ZnTiGeO5 in Cc / ML-DFT (r2SCAN) / r2SCAN electronic dielectric constant: 4.57
Pb3Zn2O8 in C2/m / ML-DFT (r2SCAN) / electron effective mass: 0.199 m_e
Ca₄ZnIn₂ (011̄5) in #166 / ML-DFT (r2SCAN) / surface formation energy: 0.64 J m-2
InAsS₄ in #82 / ML-r2SCAN+rVV10 / directionally averaged lattice thermal conductivity κ_l at room temperature for a monoisotopic composition (Peierls–Boltzmann equation, r2SCAN): 2.90 W/(m·K)
amorphous SiO2/HfO2 with an oxide layer of 50% Ba and 50% Th / ML-DFT (r2SCAN) (remark: a learned potential made the glass; this method failed a lab check; the HfO2 is largely crystalline) / ΔV_th: -0.938 V
cuprite Cu₂O(110)/cubic TiPtGe(110) interface, lattice match 2 / ML-r2SCAN+rVV10 (remark: this method failed a lab check) / work of separation: 2.89 J m-2
Ti30N31 in P3m1 / ML-r2SCAN, from the Fermi surface / mean plasma frequency: 3.32 eV
Ca2Cu4InBi3 in P-4m2 / ML-r2SCAN+rVV10 / free-carrier plasma frequency: 3.93 eV
ZrC₇ in #194 / ML-r2SCAN+D4 / ΔE_f: 0.06 eV/atom
Pm-3n Nb3Au(100) on P21/m PbTi3O7(101) / ML-r2SCAN+rVV10 with HSE06 band edges (remark: this method failed a lab check) / electron Schottky barrier: 0.39 eV
titanium monosilicide in #63 / ML-DFT (r2SCAN) / electron-phonon resistivity at 300 K: 17.9 μΩ cm
BaSi₆Zn₂ in #123 / ML-DFT (r2SCAN) / free-carrier plasma frequency: 4.43 eV
CoGe2Sb3Rh6 in R3m / ML-DFT (r2SCAN) / ΔE_f: -0.37 eV/atom
YIn₃N₄ in #149, N on the In site (N_In) / ML-r2SCAN with HSE06 band edges (remark: further charges may be stable) / (0/+1) thermodynamic transition level above the valence band edge: 1.12 eV
W(111)/ML PdS₂ contact / ML-r2SCAN+rVV10 / ideal work of separation (unrelaxed): 5.79 J m-2
Mg₃B₂N₄ in #68 / ML-DFT (r2SCAN) / electron effective mass: 0.41 m_e
F-43m GaP(110) on Aea2 Si2CN4(100) / ML-r2SCAN+rVV10 with HSE06 band edges / valence band lineup (GaP measured from Si₂CN₄): 1.49 eV
AgInTeS in #9, substitutional F on the Te site (F_Te) / ML-hybrid DFT (HSE06) (remark: further charges may be stable) / (0/+1) thermodynamic transition level above the valence band edge: 1.13 eV
Hf2Sc6TiSe10O5 in P-1, Ti migration by the vacancy mechanism, charge: 2, path: the easiest / ML-HSE06 on a learned potential's paths / migration barrier: 1.62 eV
BeIn₄Sb₄S in #31 / ML-G0W0 with spin-orbit coupling / predicted energy gap: 0.51 eV
Nb(100)/ML ZrS₃ contact / ML-r2SCAN+rVV10 with HSE06 band edges (remark: this method failed a lab check) / electron Schottky barrier: -0.03 eV
Ba₅Ge₂Sb in #140 / ML-DFT (r2SCAN) / ΔE_f: -0.87 eV/atom
magnesium hydroxychloride in #14 / ML-r2SCAN+rVV10, without spin-orbit coupling, averaged at 300 K, over all directions / mean hole effective mass m_h*: 3.17 m_e
hexagonal NbN(101̄0) deposited on trigonal BaMg₂Sb₂(0001) / ML-r2SCAN+rVV10 with HSE06 band edges (remark: this method failed a lab check) / electron Schottky barrier: 1.12 eV
BaNiO₂ in #63, substitutional C on the O site (C_O) / ML-r2SCAN with HSE06 band edges (remark: further charges may be stable) / (−1/0) thermodynamic transition level above the valence band edge: 1.47 eV
La₁₀Ta₂Ni₅As₃ in #166 / ML-DFT (r2SCAN) (remark: without LO-TO splitting) / highest Γ-point phonon frequency: 207 cm^-1
InNb3O9 in P21 / ML-r2SCAN+rVV10 / bulk elastic modulus: 101 GPa
TaRuSi₄ in #22 / ML-DFT-PBEsol / ΔE_f: -0.44 eV/atom
CrRu₆Al₅ in #71 / ML-DFT (r2SCAN) / free-carrier plasma frequency: 4.01 eV
Zn₂Pd₇ in #123 / ML-r2SCAN, quasi-harmonic to first order / average linear CTE at room temperature (r2SCAN): 13.7 10⁻⁶/K
copper(I) fluoride in #57 / ML-hybrid DFT (HSE06) / predicted energy gap: 1.93 eV
Cr in Im-3m, dilute Mn solute / ML-DFT (r2SCAN) / enthalpy of solution from the pure element: 0.26 eV